Compound, Space group, Functional, Remark, Result
Fe₁₃Ti₇O₃₀, #1, ML-r2SCAN+U and HSE06, -, static dielectric constant 22
graphite/1L-GaSe, -, ML-r2SCAN+rVV10, -, unrelaxed work of adhesion 0.3 J/m2
Ge₁₃Sb₁₀Se₇₇ glass (at.%), -, ML-r2SCAN+rVV10, a learned potential made the glass, mass density 4.5 g/cm3
ZrSn₄O₁₀(101) surface, #31, ML-DFT (r2SCAN), -, E_surf 1.4 J/m2